amorphous Al36Ti24In21Cu19 oxide by ML-r2SCAN+rVV10 (remark: a learned potential made the glass) → Young's modulus 118 GPa
ZrRh (Cmcm), (001) surface by ML-DFT-r2SCAN → surface energy 2.0 J/m2
Zr3Ir on O-terminated diamond(001) by ML-DFT-r2SCAN → interface energy -5.6 J/m²
Ag2 Ba1 Te2 (P-3m1), (10-11) slab, from the bulk band edges by ML-r2SCAN+rVV10 → ionization energy 4.5 eV
CdS0.9375Te0.0625/Al0.5Ga0.5As0.5Sb0.5 on InP(001) by ML-HSE06 with spin–orbit coupling (remark: this method failed a lab check) → hole barrier from the first layer into the second -1.3 eV
monolayer MoSSe (Se side down) on Ru(0001) by ML-r2SCAN+rVV10 → unrelaxed work of separation 1.4 J/m²
La2 S2 Sn1 Te2 (P21/m) by ML-r2SCAN+rVV10 (remark: without LO-TO splitting) → top optical phonon 280 cm-1
Cu(100) contact to SnSe2 monolayer by ML-r2SCAN+rVV10 with HSE06 band edges (remark: this method failed a lab check) → electron barrier 0.1 eV
amorphous Ge51Sb27Se22 by ML-r2SCAN+rVV10 (remark: a learned potential made the glass) → Young's modulus 44 GPa
(Y,Dy)Ox-inserted amorphous SiO2/HfO2 (inserted cations: 75% Y, 25% Dy) by ML-DFT-r2SCAN (remark: a learned potential made the glass; this method failed a lab check; the HfO2 is largely crystalline) → threshold shift -0.39 V
C1 Sn2 Zr6 (P21/c) by ML-DFT-r2SCAN → bulk modulus 108 GPa
I2 Pa1 Te1 (P-1) by ML-r2SCAN+rVV10 → hole mass 14 m_e
Ge2 Na2 Se3 (P21/c) by ML-DFT-r2SCAN → energy of formation -0.7 eV/atom
C4H12N2S2Zn (C2/c), (100) slab by ML-r2SCAN+rVV10 → ionization energy 5.1 eV
Os(0001) contact to GeSe monolayer by ML-r2SCAN+rVV10 → unrelaxed work of separation 2.5 J/m²
F6 Li1 Na1 Rb1 Tl1 (C2/c), at T = 300 K by ML-DFT-r2SCAN → isotopically pure lattice thermal conductivity 0.9 W/(m K)
amorphous Gd2O3 deposited on 4H-SiC by ML-r2SCAN with hybrid band edges (remark: a learned potential made the glass; this method failed a lab check) → electron barrier -0.3 eV
Fm-3m RbI(100) on Cmcm InPO4(010) by ML-r2SCAN+rVV10 with HSE06 band edges → valence offset (film less substrate) 2.1 eV
Tl2Po2TeS6 (C2/m) by ML-r2SCAN+rVV10 → mean electron mass 0.26 m_e
Ag1 S14 Si2 Y6 (P1) by ML-DFT-r2SCAN → mean electron mass 7 m_e
Mn2 Na14 O9 (P-3), (0001) slab, from the bulk band edges by ML-DFT-HSE06 → ionization energy 2.7 eV
Ag1 N1 Pd1 Sr2 (P4/mmm) by ML-DFT-HSE06 → predicted band gap 0.0 eV
WC(10-10) (P-6m2) on a BaTiO3(11-20) (R3m) substrate by ML-r2SCAN+rVV10 with HSE06 band edges (remark: this method failed a lab check) → electron barrier 0.5 eV
amorphous Si61Ta28Ti11 oxynitride with 22% N by an ML model of a learned potential → density 4.0 g/cm³